Learned estimates of DFT results for real and hypothetical materials (not calculations)

Formula, Symmetry, Functional, Predicted energy gap [eV]
HgPd(CO3)2, R-3, ML-HSE06, 3.08